Rough figures, taken from calculations and perturbed at random

1. beta-Si3N4 (P63/m), C_N-V_N complex: approximate HSE06 binding energy at E_F = the valence band's top -0.69 eV